Learned estimates of DFT results (not first-principles results):

[ML-r²SCAN+rVV10] amorphous Sb55Zr18Si18Zn9 oxide (remark: a learned potential made the glass): formation energy = -2.11 eV/atom
[ML-r²SCAN+rVV10] amorphous germanium-arsenic-selenium (78 at.% Ge, 9 at.% As and 13 at.% Se) (remark: a learned potential made the glass): formation energy = 0.12 eV/atom
[ML-r²SCAN+rVV10] amorphous Ti24.1Si11.3O52.3N12.3 (remark: a learned potential made the glass): formation energy = -2.81 eV/atom
[ML-r²SCAN+rVV10] amorphous Mg-Hf-O (cation ratio Mg:Hf = 53:47) (remark: a learned potential made the glass): formation energy = -3.37 eV/atom
[ML-r²SCAN+rVV10] amorphous germanium-tellurium-selenium (13 at.% Ge, 77 at.% Te and 10 at.% Se) (remark: a learned potential made the glass): formation energy = 0.07 eV/atom
[ML-r²SCAN+rVV10] amorphous La-Zr-Y-O (cation ratio La:Zr:Y = 40:36:24) (remark: a learned potential made the glass): formation energy = -3.75 eV/atom
[ML-r²SCAN+rVV10] amorphous Al-Si-B-O (cation ratio Al:Si:B = 51:38:11) (remark: a learned potential made the glass): formation energy = -3.01 eV/atom
[ML-r²SCAN+rVV10] amorphous Al57Ba21Ta22 oxide (remark: a learned potential made the glass): formation energy = -3.23 eV/atom
[ML-r²SCAN+rVV10] amorphous germanium-tellurium-selenium (32 at.% Ge, 9 at.% Te and 59 at.% Se) (remark: a learned potential made the glass): formation energy = -0.16 eV/atom
[ML-r²SCAN+rVV10] amorphous Hf21.2Al10Si8.8O30N30 (remark: a learned potential made the glass): formation energy = -2.41 eV/atom
[ML-r²SCAN+rVV10] amorphous Sn-In-Ge-O (cation ratio Sn:In:Ge = 38:35:27) (remark: a learned potential made the glass): formation energy = -1.75 eV/atom
[ML-r²SCAN+rVV10] amorphous Nb-Bi-Zr-O (cation ratio Nb:Bi:Zr = 49:39:12) (remark: a learned potential made the glass): formation energy = -2.49 eV/atom
[ML-r²SCAN+rVV10] amorphous Zr-P-Al-O (cation ratio Zr:P:Al = 48:28:24) (remark: a learned potential made the glass): formation energy = -3.22 eV/atom
[ML-r2SCAN] yttrium-chromium-zirconium-boron glass (60 at.% Y, 26 at.% Cr, 4 at.% Zr and 10 at.% B) (remark: a learned potential made the glass): formation energy = 0.16 eV/atom
[ML-r²SCAN+rVV10] amorphous gallium-tellurium-sulfur (6 at.% Ga, 53 at.% Te and 41 at.% S) (remark: a learned potential made the glass): formation energy = 0.01 eV/atom
[ML-r²SCAN+rVV10] amorphous Sn/Hf-doped In2O3 (13 cation % Sn and 6 cation % Hf) (remark: a learned potential made the glass): formation energy = -1.91 eV/atom